Approximate values: calculated results with some random noise added.

What does approximate HSE06 give for the binding energy (energy released on pairing) for neutral defects of F on O's site next to Ga on Mg's site in MgO (Fm-3m)? about 2.49 eV.
If you need the binding energy (energy released on pairing) for neutral defects for the complex formed by a Li-for-Zn substitution and a Mg-for-Zn substitution in InGaZnO4 (indium gallium zinc oxide) (P2/m, chemically ordered alloy), approximate HSE06 gives about 0.1 eV.
The value we adopt for the approximate HSE06 binding energy (energy released on pairing) for neutral defects of the complex formed by a Mn-for-Ga substitution and a native Ga interstitial in wurtzite gallium mononitride (remark: Mn_Ga–Ga_i(+1) has rearranged away from the named sites) is about 3.1 eV.
For reference, the approximate HSE06 binding energy (energy released on pairing) for neutral defects for the complex formed by a Ga-for-Ti substitution and a Ga-for-Ti substitution in rutile titanium(IV) oxide (P4_2/mnm) (remark: sensitive to the host's soft mode; Ga_Ti–Ga_Ti can rearrange into a lower defect) is about 0.5 eV.
When the complex formed by a F-for-O substitution and a Sb-for-Ge substitution in rutile germanium oxide is treated with approximate HSE06, the binding energy (energy released on pairing) for neutral defects is about 0.03 eV.
The approximate HSE06 data give the binding energy (energy released on pairing) for neutral defects for the complex formed by a N-for-O substitution and a N-for-O substitution in hafnon (hafnium(IV) silicate) as 1.22 eV.
The binding energy (energy released on pairing) for neutral defects that approximate HSE06 assigns to N on O's site next to a vacancy of Ga in beta-Ga2O3 (C2/m) (remark: N_O–v_Ga can rearrange into a lower defect; v_Ga can rearrange into a lower defect) is 2.81 eV.
In approximate HSE06, the binding energy (energy released on pairing) for neutral defects associated with B on Si's site next to P on Si's site in 3C-SiC (F-43m) is 2.95 eV.
Next is the complex formed by an Al-for-Hf substitution and a F-for-O substitution in HfZrO4 (hafnium zirconate) (Pc, chemically ordered alloy), where approximate HSE06 puts the binding energy (energy released on pairing) for neutral defects at about 4.41 eV.
The approximate HSE06 functional places the binding energy (energy released on pairing) for neutral defects for the complex formed by a F interstitial defect and a H interstitial defect in monoclinic zirconium oxide (remark: F_i–H_i can rearrange into a lower defect; the host may rearrange around F_i(0); F_i can rearrange into a lower defect) at 4.6 eV.
When the complex formed by antisite As on the Ga sublattice and antisite As on the Ga sublattice in zinc-blende gallium monoarsenide (remark: the host may rearrange around As_Ga–As_Ga(0)) is treated with approximate HSE06, the binding energy (energy released on pairing) for neutral defects is about 0.29 eV.
What does approximate HSE06 give for the binding energy (energy released on pairing) for neutral defects of the complex formed by a N-for-P substitution and a N-for-P substitution in zinc-blende indium monophosphide? about -0.1 eV.
We report the approximate HSE06 binding energy (energy released on pairing) for neutral defects for O on C's site next to Sn on C's site in C (Fd-3m) as 3.67 eV.
The approximate HSE06 result for the binding energy (energy released on pairing) for neutral defects of the complex formed by a Cu-for-Ga substitution and an In-for-Ga substitution in zinc-blende gallium monoarsenide is -0.07 eV.
For an oxygen–scandium divacancy in cubic scandium(III) oxide (Ia-3), the approximate HSE06 binding energy (energy released on pairing) for neutral defects is 6.42 eV.
When Be on Ga's site next to Cl on O's site in beta-Ga2O3 (C2/m) is treated with approximate HSE06, the binding energy (energy released on pairing) for neutral defects is 3.69 eV.
System: the complex formed by a Sr-for-Hf substitution and a Li interstitial defect in baddeleyite-type hafnium dioxide (remark: the host may rearrange around Sr_Hf(0)); functional: approximate HSE06; binding energy (energy released on pairing) for neutral defects: 4.19 eV.
